Output of a DFT surrogate (not calculations)

When amorphous Ge₂₂Se₃₃Te₄₅ is calculated with ML-r²SCAN with HSE06's shift (remark: a learned potential made the glass; this method failed a lab check), the predicted optical band gap (Tauc) is 0.92 eV.